Q: What does ML-DFT (r2SCAN) give for one gold and one rhodium atom with their lattice sites swapped in In4Rh3Au [P4/mmm] (charge: 0)?
A: The formation energy of a pair of neighbouring anti-site defects is 0.13 eV.